# ML estimates for possibly hypothetical materials

[ML-r2SCAN meta-GGA] Zr3HfN (space group Pm-3m), neutral N vacancy defect, N-rich chemical potentials: defect formation energy = 4.29 eV
[ML-r2SCAN meta-GGA] Zn3LaAs3 (space group Cm), neutral La vacancy defect, La-rich chemical potentials: defect formation energy = 5.23 eV
[ML-r2SCAN meta-GGA] U3LiNa3S8 (space group R-3m), neutral S vacancy defect, S-rich chemical potentials: defect formation energy = 3.67 eV
[ML-r2SCAN meta-GGA] IrY2Ge2 (space group C2/m), neutral Y vacancy defect, Y-rich chemical potentials: defect formation energy = 3.74 eV
[ML-r2SCAN meta-GGA] PuZr6Si3Ni19Ge6 (space group P4/mmm), neutral Ni vacancy defect, Ni-rich chemical potentials: defect formation energy = 0.47 eV
[ML-r2SCAN meta-GGA] V2HoGa3Sr3S14 (space group P321), neutral S vacancy defect, S-rich chemical potentials: defect formation energy = 1.19 eV
[ML-r2SCAN meta-GGA] Sc2Mg2O5 (space group R3m), neutral O vacancy defect, O-rich chemical potentials: defect formation energy = 6.65 eV
[ML-r2SCAN meta-GGA] BaNaN (space group P4_2/mmc), neutral N vacancy defect, N-rich chemical potentials: defect formation energy = 0.77 eV
[ML-r²SCAN+U] CuMgTeSe3O10 (space group P-1), neutral O vacancy, O-rich: defect formation energy = 2.12 eV
[ML-r2SCAN meta-GGA] InTa3N (space group Cmcm), neutral N vacancy defect, N-rich chemical potentials: defect formation energy = 2.64 eV
[ML-r²SCAN+U] Pb3CoTi2Hf3O14 (space group Cc), neutral O vacancy defect, O-rich chemical potentials: defect formation energy = 5.22 eV
[ML-r²SCAN+rVV10] BaMg4Se5 (space group I-4), neutral Se vacancy defect, Se-rich chemical potentials: defect formation energy = 4.24 eV
[ML-r2SCAN meta-GGA] Sr3Ti3MnAl33 (space group I41/amd), neutral Al vacancy, Al-rich: defect formation energy = 0.63 eV
[ML-r2SCAN meta-GGA] GaMg4Ba2Si3 (space group P-4m2), neutral Ga vacancy defect, Ga-rich chemical potentials: defect formation energy = 0.76 eV
[ML-r2SCAN meta-GGA] Cu3La (space group Cmcm), neutral La vacancy defect, La-rich chemical potentials: defect formation energy = 2.89 eV
[ML-r2SCAN meta-GGA] Zn4Ni2Ti5 (space group Pbam), neutral Ni vacancy defect, Ni-rich chemical potentials: defect formation energy = 1.97 eV
[ML-r²SCAN+rVV10] CuTi16S32 (space group R3m), neutral Ti vacancy, Ti-rich: defect formation energy = 5.41 eV
[ML-r²SCAN+rVV10] Sn2GaGe2 (space group I4_1/amd), neutral Ga vacancy defect, Ga-rich chemical potentials: defect formation energy = 1.49 eV
[ML-r2SCAN meta-GGA] InCsF3 (space group Fm-3m), neutral F vacancy defect, F-rich chemical potentials: defect formation energy = 4.92 eV
[ML-r2SCAN meta-GGA] SnHfCa2O6 (space group R3), neutral Sn vacancy defect, Sn-rich chemical potentials: defect formation energy = 11.14 eV
[ML-r2SCAN meta-GGA] MnBe2ON2 (space group Cmc2_1), neutral N vacancy defect, N-rich chemical potentials: defect formation energy = 1.80 eV
[ML-r2SCAN meta-GGA] UTl6O12 (space group R-3), neutral O vacancy defect, O-rich chemical potentials: defect formation energy = 1.15 eV
[ML-r2SCAN meta-GGA] MnCo2Si (space group Fm-3m), neutral Mn vacancy defect, Mn-rich chemical potentials: defect formation energy = 2.09 eV
[ML-r²SCAN+rVV10] SrB2Se4 (space group Cccm), neutral Se vacancy defect, Se-rich chemical potentials: defect formation energy = 3.26 eV
[ML-r2SCAN meta-GGA] BaFeB (space group P4/nmm), neutral B vacancy, B-rich: defect formation energy = 2.30 eV
[ML-r²SCAN+rVV10] Rb2Pb2Se3 (space group I213), neutral Se vacancy, Se-rich: defect formation energy = 2.50 eV
[ML-r²SCAN+U] CsLiCdO2 (space group C2/m), neutral O vacancy, O-rich: defect formation energy = 3.33 eV
[ML-r²SCAN+rVV10] tin(IV) selenide (SnSe2) (space group P2_1/c), neutral Se vacancy defect, Se-rich chemical potentials: defect formation energy = 0.98 eV
[ML-r2SCAN meta-GGA] Ga2Co3CrV2 (space group Pn-3m), neutral Ga vacancy defect, Ga-rich chemical potentials: defect formation energy = 3.05 eV
[ML-r2SCAN meta-GGA] SnGe2Si (space group Pc), neutral Sn vacancy defect, Sn-rich chemical potentials: defect formation energy = 2.75 eV
[ML-r2SCAN meta-GGA] La6MoO12 (space group R-3), neutral O vacancy, O-rich: defect formation energy = 4.58 eV
[ML-DFT (PBEsol)] Au2Pt6Pd3Sr2 (space group I-42m), neutral Pd vacancy defect, Pd-rich chemical potentials: defect formation energy = 0.81 eV